Machine-learning estimates, not calculations

With ML-estimated HSE, we obtain for titanium-site gallium next to nitrogen at an interstitial site in anatase titanium(IV) oxide an E_b (positive if bound) for neutral defects of 2 eV. Calculations on Be on Si's site next to interstitial K in 3C-SiC [F-43m] with estimated HSE yield an E_b (positive if bound) for neutral defects of 2.97 eV. With ML-HSE, we obtain for tellurium on a lattice site next to cobalt at an interstitial site in elemental silicon an E_b (positive if bound) for Fermi level in the middle of the gap of -0.15 eV. With ML-predicted HSE, we obtain for B on Y's site next to interstitial O in cubic Y2O3 [Ia-3] an E_b (positive if bound) for B_Y^{0} + O_i^{0} → (B_Y–O_i)^{0} of 0.61 eV. Calculations on sulfur-site fluorine next to sodium at an interstitial site in zinc-blende ZnS with surrogate HSE yield an E_b (positive if bound) for F_S^{-1} + Na_i^{+1} → (F_S–Na_i)^{0} of 1.03 eV. With ML-predicted HSE, we obtain for gallium-site carbon next to phosphorus-site nitrogen in gallium monophosphide an E_b (positive if bound) for C_Ga^{0} + N_P^{0} → (C_Ga–N_P)^{0} of 0.56 eV. With ML-predicted HSE, we obtain for Ca on Ge's site next to Ga on Ge's site in diamond-cubic Ge [Fd-3m] an E_b (positive if bound) for Ca_Ge^{0} + Ga_Ge^{-1} + h⁺ → (Ca_Ge–Ga_Ge)^{0} of 0.67 eV. Calculations on tin-site silicon next to nitrogen at an interstitial site in tetragonal rutile tin(IV) oxide with surrogate HSE yield an E_b (positive if bound) for neutral defects of 0.82 eV. With ML-estimated HSE, we obtain for a vacancy of O next to interstitial Cu in monoclinic HfO2 [P21/c] an E_b (positive if bound) for Vac_O^{0} + Cu_i^{-1} → (Vac_O–Cu_i)^{-1} of 1.49 eV. Calculations on magnesium-site indium next to a magnesium vacancy defect in magnesium monoxide with surrogate HSE yield an E_b (positive if bound) for Fermi level in the middle of the gap of 0.91 eV. With surrogate HSE, we obtain for As on O's site next to interstitial O in monoclinic ZrO2 [P21/c] an E_b (positive if bound) for As_O^{+5} + O_i^{+2} → (As_O–O_i)^{+7} of 1.53 eV. With ML-estimated HSE, we obtain for gallium-site phosphorus next to vanadium at an interstitial site in gallium monoarsenide an E_b (positive if bound) for neutral defects of 0.98 eV. With estimated HSE, we obtain for zirconium-site gallium next to zirconium-site germanium in zircon (ZrSiO4) an E_b (positive if bound) for neutral defects of 0.3 eV. With estimated HSE, we obtain for Cl on N's site next to S on N's site in BN [F-43m] an E_b (positive if bound) for Cl_N^{0} + S_N^{+1} + e⁻ → (Cl_N–S_N)^{0} of 0.27 eV. Calculations on oxygen-site carbon next to fluorine at an interstitial site in ceria (cerium(IV) oxide) with estimated HSE yield an E_b (positive if bound) for C_O^{-2} + F_i^{-1} → (C_O–F_i)^{-3} of 0.02 eV. With estimated HSE, we obtain for nitrogen-site phosphorus next to gallium-site tungsten in gallium mononitride an E_b (positive if bound) for Fermi level at the valence band maximum of 0.07 eV. With ML-HSE, we obtain for Ca on Al's site next to interstitial Cl in zinc-blende AlAs [F-43m] an E_b (positive if bound) for Ca_Al^{0} + Cl_i^{+1} → (Ca_Al–Cl_i)^{+1} of 0.63 eV. With ML-estimated HSE, we obtain for gallium-site hafnium next to zinc-site sodium in indium gallium zinc oxide [P2/m, #10] (ordered alloy phase) an E_b (positive if bound) for Hf_Ga^{+1} + Na_Zn^{-1} → (Hf_Ga–Na_Zn)^{0} of 0.47 eV. Calculations on Mn on Ga's site next to interstitial Be in β-Ga2O3 [C2/m] with estimated HSE yield an E_b (positive if bound) for neutral defects of 2.35 eV. With surrogate HSE, we obtain for arsenic-site nitrogen next to arsenic-site nitrogen in cubic boron monoarsenide an E_b (positive if bound) for Fermi level at the valence band maximum of 0.04 eV. With ML-HSE, we obtain for Ge on Zn's site next to interstitial Cr in wurtzite ZnO [P63mc] an E_b (positive if bound) for Ge_Zn^{+2} + Cr_i^{+1} → (Ge_Zn–Cr_i)^{+3} of -0.88 eV. With surrogate HSE, we obtain for Be on W's site next to a vacancy of Se in 2H-WSe2 [P63/mmc] an E_b (positive if bound) for neutral defects of 1.48 eV. Calculations on aluminum-site zinc next to sodium at an interstitial site in aluminium nitride with ML-estimated HSE yield an E_b (positive if bound) for neutral defects of 5.56 eV. With surrogate HSE, we obtain for lanthanum-site lithium next to hydrogen at an interstitial site in A-type lanthanum(III) oxide an E_b (positive if bound) for Li_La^{0} + H_i^{+1} → (Li_La–H_i)^{+1} of 0.83 eV.